Machine-learning estimates for materials that may not exist.

ML-r2SCAN+rVV10 gives the zinc tin antimonide ZnSnSb2 [P3m1, No. 156] a vibrational free energy (600 K) of -223 meV/atom.
ML-r2SCAN+rVV10 predicts that C8H4BrN2OTl [P21/c, No. 14] has a predicted least direct gap slope with log volume of 1.1 eV.
ML-DFT-r2SCAN predicts that Mn6AlPt27Au7 intermetallic [I4/m, No. 87] has a longitudinal sound speed of 4.0 km/s.
ML-DFT-r2SCAN gives Cr9Ni2BIrC6 [R-3m, No. 166] a magnetic moment of 0.00 μB/atom.